# ML estimates for possibly hypothetical materials (not simulated directly)

crystal, functional, remark, electron barrier [eV]
Ga (010)/1L WSi₂N₄, ML-r²SCAN+rVV10 with HSE06 band edges, this method failed a lab check, 1.43
AuIn₂ (111)/1L SnSe₂, ML-r²SCAN+rVV10 with HSE06 band edges, this method failed a lab check, 0.04
Ti₂CCl₂/1L PbI₂, ML-r²SCAN+rVV10 with HSE06 band edges, this method failed a lab check, 0.56
NbSe₂/1L MoSSe (S side down), ML-r²SCAN+rVV10 with HSE06 band edges, this method failed a lab check, 1.18
Tl (101̄0)/1L BiOBr, ML-r²SCAN+rVV10 with HSE06 band edges, this method failed a lab check, -0.48
Mg (101̄0)/1L MoS₂, ML-r²SCAN+rVV10 with HSE06 band edges, this method failed a lab check, 0.35
NbS₂/1L MoTe₂, ML-r²SCAN+rVV10 with HSE06 band edges, this method failed a lab check, 1.41
VN (100)/1L WS₂, ML-r²SCAN+rVV10 with HSE06 band edges, this method failed a lab check, 0.30
Fe (110)/1L WSSe (S side down), ML-r²SCAN+rVV10 with HSE06 band edges, this method failed a lab check, 0.64
Ir (111)/1L InSe, ML-r²SCAN+rVV10 with HSE06 band edges, this method failed a lab check, 0.55
Sn (101)/1L PtSe₂, ML-r²SCAN+rVV10 with HSE06 band edges, this method failed a lab check, 0.73
AuAl₂ (111)/1L PdSe₂, ML-r²SCAN+rVV10 with HSE06 band edges, this method failed a lab check, 0.93
Zn (0001)/1L Bi₂Te₃, ML-r²SCAN+rVV10 with HSE06 band edges, this method failed a lab check, -0.67
Pd (100)/1L WSSe (Se side down), ML-r²SCAN+rVV10 with HSE06 band edges, this method failed a lab check, 1.25
monolayer WSe2 on 1T-TaSe2, ML-r²SCAN+rVV10 with HSE06 band edges, this method failed a lab check, 1.43
Pd (111)/1L SnO, ML-r²SCAN+rVV10 with HSE06 band edges, this method failed a lab check, 1.89
monolayer BiOI on TiTe2, ML-r²SCAN+rVV10 with HSE06 band edges, this method failed a lab check, 0.18
1T-TaS₂/1L MoSi₂N₄, ML-r²SCAN+rVV10 with HSE06 band edges, this method failed a lab check, 1.60
NbN (100)/1L α-In₂Se₃ (tetrahedral In down), ML-r²SCAN+rVV10 with HSE06 band edges, this method failed a lab check, 0.00
Zn (101̄0)/1L GaTe, ML-r²SCAN+rVV10 with HSE06 band edges, this method failed a lab check, 0.70
TaC (100)/1L PtS₂, ML-r²SCAN+rVV10 with HSE06 band edges, this method failed a lab check, 0.75
NiSi₂ (110)/1L MoSe₂, ML-r²SCAN+rVV10 with HSE06 band edges, this method failed a lab check, 0.99
Ir (110)/1L GeS, ML-r²SCAN+rVV10 with HSE06 band edges, this method failed a lab check, 0.91
Hf (0001)/1L WSSe (Se side down), ML-r²SCAN+rVV10 with HSE06 band edges, this method failed a lab check, 0.75